interface between Be(0001) and wolframite-structured MgWO4(010) / ML-r²SCAN+rVV10 with HSE06 band edges / electron barrier: 1.02 eV
interface between W(110) and matlockite-structured LaOCl(001) / ML-r²SCAN+rVV10 with HSE06 band edges / electron barrier: 1.59 eV
AgMg(110) on SrO(001) (rock salt structure) / ML-r²SCAN+rVV10 with HSE06 band edges / electron barrier: 1.88 eV
interface between Zn(0001) and orthorhombic perovskite-structured LaGaO3(100) / ML-r²SCAN+rVV10 with HSE06 band edges / electron barrier: 1.66 eV
interface between Ir(001) and zircon-structured ScPO4(100) / ML-r²SCAN+rVV10 with HSE06 band edges / electron barrier: 2.71 eV
interface between V(110) and zircon-structured ZrSiO4(100) / ML-r²SCAN+rVV10 with HSE06 band edges / electron barrier: 1.76 eV
interface between Tl(0001) and antifluorite-structured Li2O(111) / ML-r²SCAN+rVV10 with HSE06 band edges / electron barrier: 4.67 eV
interface between Ni(001) and rock salt-structured LiCl(001) / ML-r²SCAN+rVV10 with HSE06 band edges / electron barrier: 3.56 eV